Machine-learning estimates, not calculations

| Crystal | Functional | Remark | Result |
|---|---|---|---|
| NiSi₂(111) on top of HfTe₂(0001) | surrogate r2SCAN+rVV10 | - | work per unit area to separate the interface into two free surfaces 0.53 J/m² |
| Cu(100) on top of SrGeTeO₆(0001) | surrogate r2SCAN+rVV10 | this method failed a lab check: work of separation | work per unit area to separate the interface into two free surfaces 0.44 J/m² |
| Fm-3m CaO(100) on Fm-3m KF(100) | surrogate r2SCAN+rVV10 | - | work per unit area to separate the interface into two free surfaces 0.32 J/m² |
| TiTc(111) on top of ScGe₂(010) | surrogate r2SCAN+rVV10 | - | work per unit area to separate the interface into two free surfaces 4.28 J/m² |
| P63/mmc Cd(0001) on P-4m2 InGaSb2(100) [zincblende (110)] | surrogate r2SCAN+rVV10 | this method failed a lab check: work of separation | work per unit area to separate the interface into two free surfaces 0.68 J/m² |
| K₃As(0001) on top of AlAsO₄(0001) | surrogate r2SCAN+rVV10 | - | work per unit area to separate the interface into two free surfaces 1.58 J/m² |
| TiAl₃(001) on top of Sb₂S₃(100) | surrogate r2SCAN+rVV10 | this method failed a lab check: work of separation | work per unit area to separate the interface into two free surfaces 2.02 J/m² |
| F-43m CdTe(110) on R-3 CaSnO3(10-14) | surrogate r2SCAN+rVV10 | - | work per unit area to separate the interface into two free surfaces 0.63 J/m² |
| AuSn(101̄1) on top of Cd(0001) | surrogate r2SCAN+rVV10 | - | work per unit area to separate the interface into two free surfaces 1.31 J/m² |
| Hf₃AlN(010) on top of hexagonal Co(0001) | surrogate r2SCAN+rVV10 | - | work per unit area to separate the interface into two free surfaces 4.46 J/m² |
| R3m NiS(02-21) on Pnma PdGe(111) | surrogate r2SCAN+rVV10 | - | work per unit area to separate the interface into two free surfaces 1.63 J/m² |
| NbIr₃(100) on top of Ag₂BaS₂(0001) | surrogate r2SCAN+rVV10 | this method failed a lab check: work of separation | work per unit area to separate the interface into two free surfaces 2.02 J/m² |
| rhombohedral LaAlO₃(101̄4) on top of FeP₂(010) | surrogate r2SCAN+rVV10 | - | work per unit area to separate the interface into two free surfaces 1.12 J/m² |
| ZrGe₂(010) on top of Li₃N(112̄0) | surrogate r2SCAN+rVV10 | this method failed a lab check: work of separation | work per unit area to separate the interface into two free surfaces 2.14 J/m² |
| PrMg(110) on top of DyNiSb(110) | surrogate r2SCAN+rVV10 | this method failed a lab check: work of separation | work per unit area to separate the interface into two free surfaces 1.97 J/m² |
| hexagonal Si₃N₄(101̄0) on top of LiNbO₂(0001) | surrogate r2SCAN+rVV10 | - | work per unit area to separate the interface into two free surfaces 2.08 J/m² |
| PtSe₂(0001) on top of HgCdTe₂(100) [zincblende (110)] | surrogate r2SCAN+rVV10 | this method failed a lab check: work of separation | work per unit area to separate the interface into two free surfaces 0.27 J/m² |
| Ta₅N₆(0001) on top of Ti₈C₅(0001) | surrogate r2SCAN+rVV10 | - | work per unit area to separate the interface into two free surfaces 2.76 J/m² |
| I-4 ZnIn2Te4(100) on P-4m2 InGaAs2(100) [zincblende (110)] | surrogate r2SCAN+rVV10 | - | work per unit area to separate the interface into two free surfaces 0.53 J/m² |
| Ru(0001) on top of NaI(110) | surrogate r2SCAN+rVV10 | this method failed a lab check: work of separation | work per unit area to separate the interface into two free surfaces 0.77 J/m² |
| SrO(100) on top of AgBr(100) | surrogate r2SCAN+rVV10 | - | work per unit area to separate the interface into two free surfaces 0.62 J/m² |
| Ti₂GaN(0001) on top of Co₂FeAl(111) | surrogate r2SCAN+rVV10 | - | work per unit area to separate the interface into two free surfaces 4.98 J/m² |
| FeP₂(101) on top of cubic LaAlO₃(110) | surrogate r2SCAN+rVV10 | - | work per unit area to separate the interface into two free surfaces 1.39 J/m² |
| VB(001) on top of Sb₂TeSe₂(0001) | surrogate r2SCAN+rVV10 | this method failed a lab check: work of separation | work per unit area to separate the interface into two free surfaces 1.41 J/m² |
| Mg(0001) on top of Cu₂ZnGeS₄(103) | surrogate r2SCAN+rVV10 | this method failed a lab check: work of separation | work per unit area to separate the interface into two free surfaces 1.16 J/m² |
| AlAs(110) on top of LaAsTe(001) | surrogate r2SCAN+rVV10 | - | work per unit area to separate the interface into two free surfaces 0.6 J/m² |
| P213 PdGa(110) on P42/mnm Bi2MgO6(110) | surrogate r2SCAN+rVV10 | this method failed a lab check: work of separation | work per unit area to separate the interface into two free surfaces 4.28 J/m² |
| Ti₂AlC(0001) on top of AlN(0001)A | surrogate r2SCAN+rVV10 | this method failed a lab check: work of separation | work per unit area to separate the interface into two free surfaces 4.3 J/m² |
| MnPt(110) on top of Zr₂Si(211) | surrogate r2SCAN+rVV10 | - | work per unit area to separate the interface into two free surfaces 3.88 J/m² |
| Ag(001)–B-terminated AlB₂(0001) (aluminium diboride structure) interface | surrogate r2SCAN+rVV10 | this method has passed no lab check, and failed one on pairs that react | reversible work per unit area to separate the interface into two free surfaces 2.05 J/m² |
| PdCoO₂(0001) on top of InF₃(011̄2) | surrogate r2SCAN+rVV10 | this method failed a lab check: work of separation | work per unit area to separate the interface into two free surfaces 1.99 J/m² |
| ZrB₁₂(110) on top of LaRh₂(110) | surrogate r2SCAN+rVV10 | - | work per unit area to separate the interface into two free surfaces 4.18 J/m² |